compound, symmetry, system, functional, remark, result
Mo3Ag, "Immm, No. 71", -, ML-r²SCAN, -, bulk elastic modulus 211 GPa
Zr, P6/mmm, dilute Co solute, ML-r²SCAN, -, ΔH_sol (elemental solute reference) 0.89 eV
a-Nb22Si5.1Al3O69.8, -, -, ML-r2SCAN+rVV10, a learned potential made the glass, energy of formation ΔEf -2.88 eV/atom
Mg3Ti7N8, P-3m1, -, ML-r²SCAN, -, G-modulus 124 GPa